Estimated by a model fitted to DFT

the L21 Co2MnSn (110)/cubic titanium nitride (100) interface was studied in estimated r2SCAN+rVV10, where its W_sep equals 2.25 J m⁻².
the hexagonal Zr5Al3C (10-10)/orthorhombic calcium titanate (010) interface was studied in estimated r2SCAN+rVV10 (remark: this method failed a lab check: work of separation), where its W_sep equals 2.06 J m⁻².
the cubic barium fluoride (110)/tetragonal Ba2ZnN2 (001) interface was studied in estimated r2SCAN+rVV10, where its W_sep equals 0.81 J m⁻².
Within estimated r2SCAN+rVV10, the cubic lutetium monosulfide (100)/bcc potassium (100) interface is found to have a W_sep of 0.3 J m⁻².
Within estimated r2SCAN+rVV10, the tetragonal MnIr (101)/cubic Co2MnGa (111) interface is found to have a W_sep of 4.4 J m⁻².
Within estimated r2SCAN+rVV10, the monoclinic Pt3Si (11-1)/orthorhombic silver sulfate (111) interface (remark: this method failed a lab check: work of separation) is found to have a W_sep of 1.38 J m⁻².
the α-Ti3SiC2 (0001)/L12 NbIr3 (111) interface was studied in estimated r2SCAN+rVV10, where its W_sep equals 5.1 J m⁻².
the tetragonal Zr3Ge (100)/cubic ZrMo2 (100) interface was studied in estimated r2SCAN+rVV10, where its W_sep equals 4.2 J m⁻².
Fd-3m SrPd2(100) on Pm-3n Nb3Sn(110) was studied in estimated r2SCAN+rVV10, where its W_sep equals 3.35 J m⁻².
Within estimated r2SCAN+rVV10, scheelite-structured strontium molybdate (112) with a Pt3Sn (111) overlayer (remark: this method failed a lab check: a work of adhesion's change between two substrates) is found to have a W_sep of 0.67 J m⁻².
Within estimated r2SCAN+rVV10, rock salt-structured niobium carbide (110) with a magnesium (0001) overlayer (remark: this method has passed no lab check, and failed one on pairs that react) is found to have a W_sep of 2.84 J m⁻².
Within estimated r2SCAN+rVV10, the cubic calcium (100)/cubic TmAu (100) interface is found to have a W_sep of 2.08 J m⁻².